These calculated values have been blurred a little, so none is exact

approximate HSE06 predicts that a nearest-neighbor pair of the O vacancy and a Ga atom occupying a Hf site in Hf0.5Zr0.5O2 in hafnia's polar orthorhombic form, with Hf and Zr in alternate (001) planes has a binding energy of the +2 complex of 0.25 eV.

approximate HSE06 predicts that substitutional Ca on the Zr sublattice next to substitutional Cl on the O sublattice in monoclinic ZrO2 (remark: the host may rearrange around Ca_Zr–Cl_O(+1)) has a +1/-1 transition level relative to the CBM (downward) of 3.69 eV.

approximate HSE06 gives the 1NN complex of a single H interstitial with the C_N substitutional defect in cubic BN a binding energy for E_F pinned at mid-gap of 2.61 eV.

approximate r2SCAN predicts that K_int with charge +1 in In0.5Ga0.5As, with In and Ga in alternate (001) planes (the real alloy is mostly random) has a kinetic barrier to long-range diffusion (in all three dimensions) of 0.91 eV.

approximate HSE06 gives the nearest-neighbour pair of a vacancy on the Ga sublattice and In occupying one Ga site in wurtzite GaN (remark: In_Ga–v_Ga(+1) can rearrange into a lower defect; In_Ga–v_Ga can rearrange into a lower defect) a binding energy (positive if they attract) (In_Ga(0) + v_Ga(+1) → In_Ga–v_Ga(+1)) of 0.19 eV.

approximate HSE06 predicts that the H_i defect and the V_O defect side by side in cuprite (Cu2O) (remark: the host may rearrange around H_i(-1)) has a binding energy of the -1 complex of 0.64 eV.

approximate HSE06 gives a single Cl atom replacing C in the first coordination shell of substitutional P on the C site in 4H-SiC a binding energy of the 0 complex of 0.33 eV.

approximate HSE06 gives one La atom in place of a host Ca atom adjacent to a single Y atom replacing Ca in CaF2 [Fm-3m] (remark: the host may rearrange around La_Ca–Y_Ca(-1); the host may rearrange around La_Ca–Y_Ca(-2); at or just beyond a band edge in HSE06) a transition level below conduction band (-1/-2) of 0.22 eV.

approximate HSE06 predicts that a single O vacancy adjacent to a vacancy on the O sublattice in zircon-type HfSiO4 has a -2/-3 level relative to the VBM of 6.71 eV.

approximate HSE06 predicts that magnesium substituting for titanium beside a Mg_Ti substitution in anatase TiO2 (remark: the host may rearrange around Mg_Ti–Mg_Ti(0)) has a binding energy of the pair in charge state 0 of 0.79 eV.

approximate HSE06 predicts that Cl on the Te sublattice immediately neighbouring a single Cl atom replacing Te in zinc-blende ZnTe (remark: the host may rearrange around Cl_Te–Cl_Te(-2); the host may rearrange around Cl_Te(-1)) has a binding energy of the complex formed via Cl_Te(-1) + Cl_Te(-1) → Cl_Te–Cl_Te(-2) of 0.05 eV.

approximate HSE06 gives Ga replacing an Al atom next to a N_i interstitial in wurtzite AlN [P63mc] a defect-pair binding energy for Ga_Al(0) + N_i(0) → Ga_Al–N_i(0) of 0.13 eV.

approximate HSE06 predicts that C replacing a La atom in hexagonal La2O3 [P-3m1] (remark: C_La can rearrange into a lower defect; the host may rearrange around C_La(+3)) has a depth of the +4/+3 level below the CBM of 5.49 eV.

approximate HSE06 predicts that the Si_Al-V_Al complex in zinc-blende AlAs (remark: Si_Al–v_Al can rearrange into a lower defect) has a transition level for +1/0 relative to the VBM of 0.22 eV.

approximate HSE06 predicts that the nearest-neighbour configuration of a single Sr atom replacing Hf and a single C atom replacing O in monoclinic HfO2 (remark: C_O–Sr_Hf(+4) may not be converged) has a distance of the +4/+2 level below the conduction band of 3.12 eV.

approximate HSE06 gives C on O's site next to interstitial H in bixbyite In2O3 a ε(+1/-1) − E_V of 2.54 eV.

approximate HSE06 gives Ga on Ge's site next to In on Ge's site in diamond-cubic Ge a binding energy of the -2 complex of -0.4 eV.

approximate HSE06 gives a nearest-neighbor pair of a silicon vacancy and an oxygen vacancy in α-quartz SiO2 a 0/-1 ionization level above the VBM of 4.14 eV.

approximate r2SCAN gives N on the P site paired with a P vacancy, q = -1 in InP (zinc-blende) a hopping barrier for long-range diffusion (in all three dimensions) of 2.3 eV.

approximate HSE06 predicts that Ag migration by the interstitial mechanism in YOF [R-3m] (rhombohedral, charge +1) has a rate-limiting migration barrier (in all three dimensions) of 3.29 eV.

approximate r2SCAN gives In migration by the interstitial mechanism in Si2N2O [Cmc21] (orthorhombic, charge +1) a migration barrier (along [0 0 1]) of 1.24 eV.

approximate r2SCAN predicts that interstitial Ag, q = +2 in LiTaO3 (rhombohedral, unpaired electrons: 1) has a migration barrier (within the (0 0 1) plane) of 2.13 eV.

approximate HSE06 predicts that one B atom in place of a host Ge atom and an empty Ge lattice site on neighbouring sites in SiGe, ordered as zinc blende (the real alloy is random) (remark: B_Ge–v_Ge(-1) can rearrange into a lower defect; B_Ge–v_Ge(-2) can rearrange into a lower defect) has a (-1/-2) level measured from the valence band maximum of 0.15 eV.

approximate r2SCAN predicts that the interstitial Na atom in the +1 charge state in Si3N4 (β-phase) has an activation energy for migration (along [0 0 1]) of 0.25 eV.